Approximate values from a learned model for known or invented materials (not first-principles results).

Compound; Theory; Unrelaxed work of separation [J/m²]
1L-HfSe2/IrTe2 interface; ML-r2SCAN+rVV10; 0.28
1L-Sb2Te3/MoSi2(110) interface; ML-r2SCAN+rVV10; 1.23
1L-WSSe (Se side down)/Ag(100) interface; ML-r2SCAN+rVV10; 0.66
1L-SnSe2/Ag(111) interface; ML-r2SCAN+rVV10; 1.04
1L-MoSSe (S side down)/TaC(100) interface; ML-r2SCAN+rVV10; 0.82
1L-MoS2/VN(100) interface; ML-r2SCAN+rVV10; 0.68
monolayer ZrNCl on Ru(11-20); ML-r2SCAN+rVV10; 0.82
monolayer PdSe2 on NbS2; ML-r2SCAN+rVV10; 0.33
monolayer GaTe on NbS2; ML-r2SCAN+rVV10; 0.29
1L-MoSSe (Se side down)/In(001) interface; ML-r2SCAN+rVV10; 0.41
1L-PdSe2/Td-WTe2 interface; ML-r2SCAN+rVV10; 0.28
1L-PdS2/Ag(111) interface; ML-r2SCAN+rVV10; 0.78
1L-HfS2/Sn(101) interface; ML-r2SCAN+rVV10; 0.39
monolayer MoSe2 on Pd(111); ML-r2SCAN+rVV10; 1.32
1L-SnS2/In(101) interface; ML-r2SCAN+rVV10; 0.61
1L-GeSe/NbN(100) interface; ML-r2SCAN+rVV10; 1.57
monolayer GaS on VN(100); ML-r2SCAN+rVV10; 0.49
1L-PdSe2/Ga(010) interface; ML-r2SCAN+rVV10; 2.38
1L-WSi2N4/NbSe2 interface; ML-r2SCAN+rVV10; 0.31
1L-GeSe/W(100) interface; ML-r2SCAN+rVV10; 5.16
1L-BiOI/Zr(0001) interface; ML-r2SCAN+rVV10; 1.17
1L-MoTe2/IrTe2 interface; ML-r2SCAN+rVV10; 0.35
1L-arsenene/W(111) interface; ML-r2SCAN+rVV10; 4.85
monolayer Bi2Te3 on Rh(111); ML-r2SCAN+rVV10; 1.89
1L-BiOCl/Pt(110) interface; ML-r2SCAN+rVV10; 0.72
1L-WSe2/TaS2 interface; ML-r2SCAN+rVV10; 0.35
1L-MoSSe (Se side down)/Rh(110) interface; ML-r2SCAN+rVV10; 1.57
1L-HfS2/V(110) interface; ML-r2SCAN+rVV10; 2.86
1L-PdS2/Ca2N interface; ML-r2SCAN+rVV10; 2.25
monolayer SnS on Pd(100); ML-r2SCAN+rVV10; 2.48
1L-MoSi2N4/TaC(100) interface; ML-r2SCAN+rVV10; 0.48
1L-MoSe2/IrTe2 interface; ML-r2SCAN+rVV10; 0.32